These calculated values have been blurred a little, so none is exact.

With the approximate r2SCAN meta-GGA functional, the segregation energy from bulk Si for Mg substituting for Ge or Si at the Ge/Si(110) heterointerface (0.8×10¹⁴ per cm²) works out to -0.98 eV.
We consider the AlAs1−xSbx (x = 0.8125)/AlxGa1−xSb (x = 0.1875) interface grown on InAs(001), for which the approximate HSE06 + SOC Ec(Al0.1875Ga0.8125Sb) - Ec(AlAs0.1875Sb0.8125) is -0.21 eV.
Property: segregation energy from bulk Si; system: substitutional In on Ge or Si sites at the Si0.5Ge0.5/Si(111) interface (0.65×10¹⁴ per cm²) (remark: the alloy is an ordered stand-in); approximate r2SCAN meta-GGA value: -0.2 eV.
Estimated binding energy for neutral defects (positive if bound) for a Hf dopant on an Y site next to a F dopant on an O site in cubic yttrium(III) oxide (approximate HSE06 hybrid DFT): about 0.56 eV.
